Q: What does ML-DFT (r2SCAN) give for ScTa3Al6Sn2 (Pmm2, No. 25)?
A: The C12 is 85 GPa.